# Surrogate-model predictions for real and hypothetical materials

When GaSi on an amorphous alumina substrate is calculated with ML-r2SCAN (remark: a learned potential made the glass), the work of separation W_sep without relaxation is 1.23 J/m2.
We ran ML-HSE06 + spin-orbit coupling on the aluminum antimonide/GaAs0.4375Sb0.5625 interface grown on InP(001) (remark: this method failed a lab check) and found that its conduction band offset of GaAs0.4375Sb0.5625 with respect to AlSb is -0.32 eV.
When BiRhScLi in F-43m is calculated with ML-r2SCAN, the estimated E_g is 0.61 eV.
When melt-quenched amorphous (SiO2)0.639(Al2O3)0.293(Y2O3)0.068 is calculated with an ML model of a learned potential, the mass density is 2.76 g/cc.
When a film of trigonal magnesium iodide (0001) on tetragonal Bi2OS2(001) is calculated with ML-r²SCAN+rVV10 with HSE06 band edges, the valence band offset of MgI2 with respect to Bi2OS2 is -1.33 eV.
We ran ML-r2SCAN on a (011) slab of Sn4Au3Mn in Cmce and found that its workfunction is 4.39 eV.
When the (121) surface of BiInO3 in Pnma (from the bulk band edges) is calculated with ML-r2SCAN, the valence band maximum below the vacuum level is 6.20 eV.
When Co2AgO4 in Cmce is calculated with ML-HSE06, the ε_inf is 8.5.
We ran ML-r2SCAN on melt-quenched amorphous Al8Ge39Se53 (remark: a learned potential made the glass) and found that its static dielectric constant is 17.6.
We ran ML-r2SCAN on the nickel triphosphide/beryllium telluride (001) interface and found that its interfacial energy γ is 0.91 J/m2.
When Au5AgIn3Ba4 in P4/mmm is calculated with ML-r2SCAN, the bulk modulus is 43.2 GPa.
When a (01-15) slab of La4Te3S in R-3m is calculated with ML-r²SCAN+rVV10, the workfunction is 2.79 eV.
When Nb4SiAs2 in I4/mcm is calculated with ML-r2SCAN, the ħω_p is 3.28 eV.
We ran ML-r²SCAN with HSE06 band edges on the Au5Sn/aluminum nitride (000-1) interface (remark: this method failed a lab check) and found that its barrier height Φ_Bn is 3.39 eV.
We ran ML-r2SCAN on the (Mg_S + S_Mg) defect complex in Mg3Y2SrS3 in P21/m (charge: 0) and found that its antisite pair formation energy (nearby sites) is 2.35 eV.
When interstitial H in Zn6GaCuHg2Se10 in P21 is calculated with an ML model of the study of a defect (r²SCAN, against HSE06's band edges) (remark: further charges may be stable), the mid-gap defect formation energy in the most favourable chemical-potential limit is 1.44 eV.
We ran ML-r2SCAN on SnAg2Sc in P4/mmm and found that its formation energy from the elements is -0.30 eV/atom.
We ran ML-r2SCAN on amorphous SiO2/HfO2 with a mixed-oxide dipole layer (75% Sr, 25% Nd) (remark: a learned potential made the glass; this method failed a lab check; the HfO2 is largely crystalline) and found that its Vth change is -1.045 V.
We ran ML-r2SCAN on amorphous SiO2/HfO2 with an oxide layer of 50% Ce and 50% Nb (remark: a learned potential made the glass; this method failed a lab check; the HfO2 is largely crystalline) and found that its Vth change is -0.437 V.
When a (101) slab of InCs6As3 in P21/m is calculated with ML-r2SCAN, the surface formation energy is 0.20 J/m2.
When Mn2YNaAs2O in P4/nmm is calculated with ML-r2SCAN, the formation energy from the elements is -1.46 eV/atom.
We ran ML-r²SCAN+rVV10 on the tetragonal yttrium disilicide (001)/NaCl-type sodium iodide (100) interface (remark: this method failed a lab check) and found that its work per unit area to separate the interface into two free surfaces is 0.31 J/m2.
We ran an ML model of a dielectric-dependent hybrid + spin-orbit coupling on the CaSn0.25Ti0.75O3/PbSn0.75Ti0.25O3 interface grown on GdScO3(001) (remark: this method failed a lab check) and found that its conduction band offset of PbSn0.75Ti0.25O3 with respect to CaSn0.25Ti0.75O3 is 0.12 eV.
We ran ML-r2SCAN on the (001) surface of CaIn in Cmcm and found that its surface formation energy is 0.73 J/m2.